Estimated by a model fitted to DFT

formula	symmetry	case	method	remark	result
ferroelectric orthorhombic HfO2	-	defect pair of O-site P and Hf-site Li	ML-HSE06	shallow levels aren't counted	(+4/+2) level relative to the valence band maximum 2.07 eV
4H-SiC	P63mc	defect pair of Si-site Zr and C-site P	surrogate HSE06	shallow levels aren't counted	(+1/0) level relative to the valence band maximum 2.34 eV
diamond cubic Si	-	defect pair of Fe in an interstitial position and substitutional Sn	surrogate HSE06	shallow levels aren't counted	(+1/0) level relative to the valence band maximum 0.79 eV
monoclinic Ga2O3	-	defect pair of F in an interstitial position and Ga-site Ta	surrogate HSE06	shallow levels aren't counted	(+1/0) level's depth below the conduction band minimum 0.46 eV
corundum Al2O3	-	diffusion of Al-site As via Al vacancies, 1- charge state	surrogate r2SCAN	-	migration barrier 2.53 eV
cubic Sc2O3	-	defect pair of Sc-site Sb and Sc-site Cu	surrogate HSE06	shallow levels aren't counted	(+1/0) level relative to the valence band maximum 2.47 eV
MgO	Fm-3m	defect pair of O-site S and Mg-site C	ML-estimated HSE06	shallow levels aren't counted	(-2/-3) level relative to the valence band maximum 6.38 eV
BN	F-43m	defect pair of B-site Mg and B-site Cu	ML-estimated HSE06	-	binding energy Eb for Cu_B⁻¹ + Mg_B⁻¹ → (Cu_B-Mg_B)⁻² (positive if bound) -0.38 eV
wurtzite GaN	-	interstitial Nb (Nb_i) diffusion, 3+ charge state	estimated r2SCAN	-	migration barrier 1.64 eV
alpha-quartz SiO2	P3221	defect pair of F in an interstitial position and Si-site Fe	ML-estimated HSE06	-	binding energy Eb for Fermi level at the valence band maximum (positive if bound) 0.03 eV
Ge-I	-	defect pair of Mn in an interstitial position and a native Ge interstitial	ML-HSE06	-	binding energy Eb for Ge_i⁰ + Mn_i⁺¹ → (Ge_i-Mn_i)⁺¹ (positive if bound) 1.43 eV
Nb	Im-3m	Sn migration by the vacancy mechanism, bcc, on Nb's site, paired with a vacancy of Nb	ML-estimated r2SCAN	-	migration barrier 1.08 eV
InGaZnO4	P2/m	Si migration by the interstitial mechanism, ordered crystalline, charge 0	surrogate r2SCAN	-	migration barrier 0.84 eV
cubic Y2O3	-	defect pair of Y-site Ca and Y-site B	surrogate HSE06	-	binding energy Eb for B_Y⁻² + Ca_Y⁻¹ → (B_Y-Ca_Y)⁻³ (positive if bound) -0.28 eV
w-AlN	-	defect pair of N-site O and N-site O	estimated HSE06	shallow levels aren't counted	(+2/0) level relative to the valence band maximum 4.26 eV
α-quartz GeO2	P3121	defect pair of Fe in an interstitial position and Ge-site La	estimated HSE06	-	binding energy Eb for La_Ge⁻¹ + Fe_i⁰ → (La_Ge-Fe_i)⁻¹ (positive if bound) 0.47 eV